Estimates, from a fitted model

For each compound: ML-estimated fundamental band gap [eV]; ML-estimated Debye temperature [kelvin]
Sr2CaCu2(SO)2 2.83 330
Sr4V2S6O21 2.79 360
yttrium(III) selenide 2.22 250
PrBe0.75Zn2.25P3 0.60 370
P21/c KAsS2 2.27 190
Dy3AgSiS7 2.61 290
Ge4Se7Sn3S7 2.33 190
BaSrP2O7 7.23 380
ZnSe0.28S0.72 3.21 320
RbBa2Sb3 0.56 160
Y0.99Dy0.01ScSi2O7 6.54 610
Ag0.8Li0.2TeTl 0.61 120
LiLa0.1Y0.9SiS4 3.56 330
AgPtAsB2 1.12 270
Pnnm In2Ru 0.04 310
ZrTe0.01S1.99 1.76 280